# Estimates from a network trained on simulations for materials that may not exist (not calculations)

We ran ML-r²SCAN+rVV10 on the (11-1) surface plane of (NO)(PCl6) (P21, #4) and found that its surface energy is 0.1 J/m². When Sr2InTiS5 (110) (Cmc21, #36) is calculated with ML-r2SCAN meta-GGA, the surface energy is 0.6 J/m². When YPd3Ge2 (110) (C2/m, #12) is calculated with ML-r2SCAN meta-GGA, the surface energy is 1.3 J/m². When Sr3SnOSe4 (010) (Pna21, #33) is calculated with ML-r2SCAN meta-GGA, the surface energy is 0.5 J/m².